Learned estimates of DFT results (not simulated directly).

Q: What does ML-DFT-r2SCAN give for HfMn6Pt (Amm2)?
A: The saturation magnetization is 0.120 T.

Q: What does ML-r2SCAN+U give for triclinic FeY2Ga2O6N (P-1)?
A: The saturation magnetization is 0.001 T.

Q: What does ML-r2SCAN+rVV10 give for rhombohedral NbIr2 (R3m)?
A: The saturation magnetization is 0.028 T.

Q: What does ML-DFT-r2SCAN give for cubic V2CrY (Fm-3m)?
A: The saturation magnetization is 0.082 T.

Q: What does ML-DFT-r2SCAN give for tetragonal MoFe3Ni12 (P4/mmm)?
A: The saturation magnetization is 0.882 T.

Task: estimate the ML-DFT-r2SCAN result for Hf8Co3Li (C222).
Answer: saturation magnetization 0.020 T

Task: estimate the ML-r2SCAN+U result for monoclinic IrV2O5 (C2/c).
Answer: saturation magnetization 0.383 T

Q: What does ML-DFT-r2SCAN give for tetragonal CrRh3Cu12 (P4/mmm)?
A: The saturation magnetization is 0.102 T.

Task: estimate the ML-r2SCAN+U+rVV10 result for K5V3F12 (P-62m).
Answer: saturation magnetization 0.273 T

Q: What does ML-DFT-r2SCAN give for orthorhombic CeBIn2 (Cmcm)?
A: The saturation magnetization is 0.017 T.

Task: estimate the ML-DFT-r2SCAN result for rhombohedral NiCd3Ge6Te6 (R-3).
Answer: saturation magnetization 0.004 T

Task: estimate the ML-r2SCAN+U result for monoclinic PbCoGeO4 (P2_1).
Answer: saturation magnetization 0.001 T